Values estimated by a neural network for real and hypothetical materials:

Q: What does ML-r2SCAN give for a dilute S impurity in fcc rhodium?
A: The enthalpy of solution from the pure element is 1.07 eV.

Task: estimate the ML-HSE06 + SOC result for the Zn0.9375Cd0.0625Se/ZnSe heterojunction (substrate: ZnSe(001)) (remark: this method failed a lab check).
Answer: CBM of ZnSe relative to Zn0.9375Cd0.0625Se 0.07 eV

Q: What does ML-r2SCAN give for Ti2FeCoSi (P1, #1)?
A: The bulk elastic modulus is 166 GPa.

Q: What does ML-r2SCAN+rVV10 give for Rb2NiNbSe4 (Fddd, #70) (remark: without LO-TO splitting)?
A: The highest Γ-point phonon frequency is 340 cm-1.

Q: What does ML-r2SCAN+U give for NiCrO(AsO4) (C2/c, #15)?
A: The hole effective mass m_h* is 5.1 m_0.

Q: What does ML-r2SCAN give for Mg15ZnSn16P32 (Fmmm)?
A: The bulk elastic modulus is 66 GPa.

Task: estimate the ML-r2SCAN+U and HSE06 result for SrMnO(BO3) (Pnma, #62).
Answer: optical dielectric constant 3.56

Q: What does ML-r2SCAN give for LaGa3O6 (P2_1, #4)?
A: The average LTC at 300 K excluding isotope scattering, from r2SCAN Boltzmann transport calculations is 2.02 W/(m·K).

Task: estimate the ML-r2SCAN+rVV10 result for CsK3Mg6Cu2As6 (Pna2_1, #33) (remark: without LO-TO splitting).
Answer: highest Γ-point phonon frequency 331 cm-1

Q: What does ML-r2SCAN give for Ru3Nb/a-HfO2 (remark: a learned potential made the glass; this method failed a lab check)?
A: The gate electrode EWF is 4.17 eV.

Task: estimate the ML-r2SCAN with HSE06 band edges result for antisite N on the Be sublattice (N_Be) in Be2VN3 (P1, #1) (remark: further charges may be stable).
Answer: transition level ε(+1/0) measured from the VBM 1.57 eV

Q: What does ML-r2SCAN give for Cs4Th4As7 (R-3m, #166)?
A: The shear modulus is 19.7 GPa.

Q: What does ML-r2SCAN give for Nb4CoNi (I422, #97)?
A: The shear modulus is 61 GPa.

Task: estimate the ML-r2SCAN result for InBO (Pm, #6).
Answer: E_form -1.33 eV/atom

Q: What does ML-HSE06 + SOC give for the In0.6875Ga0.3125As/In0.4375Ga0.5625Sb heterojunction (substrate: InAs(110)) (remark: this method failed a lab check)?
A: The VBM of In0.6875Ga0.3125As relative to In0.4375Ga0.5625Sb is -0.73 eV.

Q: What does ML-HSEsol give for Cs4CrSe4 (R3, #146)?
A: The optical dielectric constant is 3.83.